These calculated values have been blurred a little, so none is exact.

Going by approximate r²SCAN, the binding energy (positive if they attract) (B_C(-1) + v_C(+1) → B_C–v_C(0)) for B on C's site next to a vacancy of C in 3C-SiC (F-43m) should be 0.56 eV.
For a substitutional Ge impurity (Al or Ga site) at the AlAs/GaAs(001) interface (0.78 × 10¹⁴ atoms per square centimeter), the approximate r²SCAN segregation energy (from the interior of GaAs) is about 0.00 eV.
Q: What is the approximate r2SCAN (VASP, unrelaxed) shift of the electron barrier for the S_Si impurity at film site 1 in wide sample 4 of the Si/a-Ti0.50Si0.50 interface (local coordination 2 Ti + 4 Si)? A: about -0.14 eV.
Approximate r2SCAN+rVV10 predicts the unrelaxed work of separation for ZrN(100)/monolayer GaSe (remark: the sheet didn't stay whole) to be about 0.93 J/m².
The value we adopt for the approximate r²SCAN metastable transition level above valence band (0/-1) of a complex of B on the Si site and a N-site vacancy in beta-Si3N4 (P6_3/m) is about 4.19 eV.
For Be substituting for Ge or Si at the Ge/Si(110) heterointerface (1.59 × 10¹⁴ atoms per square centimeter), we find the approximate HSE06 segregation energy (from the interior of Si) to be -1.25 eV.
If approximate HSE06 is used for a complex of Be on the In site and S on the P site in zinc blende InP, the resulting binding energy (positive if they attract) (between neutral defects) is about 1.43 eV.
For a complex of O on the P site and O on the P site in cubic InP (F-43m), we find the approximate HSE06 transition level above valence band (+2/0) to be 0.37 eV.
Evaluating the conduction offset (film less substrate) for Pnma Sb2Se3(101) on R-3m KPrO2(10-14) (remark: 4f levels left out) with approximate r2SCAN+rVV10 with HSE06 band edges gives about -3.08 eV.
Within approximate r²SCAN, the segregation energy (from the interior of Si) for a substitutional Mg impurity (Ge or Si site) at the Si0.75Ge0.25-on-Si(110) interface (1.19 × 10¹⁴ atoms per square centimeter) (remark: another sort of site lies lower; the alloy is an ordered stand-in) comes to about -0.17 eV.
Estimated hole barrier from the lower sheet into the upper for the GaS/ZrSSe vdW heterojunction (remark: this method failed a lab check: barrier for holes) (approximate r2SCAN+rVV10 with HSE06 band edges): 0.69 eV.
For a complex of C on the O site and an O-site vacancy in beta-Ga2O3, the metastable transition level above valence band (-1/-2) expected from approximate r²SCAN is 3.18 eV.
What does approximate r²SCAN give for the energy relative to the main interface site (in place of Si, in the third atomic layer of Si) of a substitutional Pb impurity (Ge or Si site) at the Si0.5Ge0.5-on-Si(001) interface (1.69 × 10¹⁴ atoms per square centimeter) (remark: the alloy is an ordered stand-in)? about 0.0 eV.
For a complex of Mg on the Si site and an interstitial H atom in β-Si3N4, we find the approximate HSE06 transition level above valence band (0/-1) to be about 0.73 eV.
Evaluating the binding energy (positive if they attract) (between neutral defects) for a complex of As on the Si site and C on the Si site in low quartz (SiO2) with approximate HSE06 gives about 0.95 eV.
What does approximate HSE06 give for the segregation energy (from the interior of GaAs) of the In0.25Ga0.75As/GaAs(001) heterojunction with an interfacial Sb_As defect (1.56 × 10¹⁴ atoms per square centimeter)? about 0.05 eV.
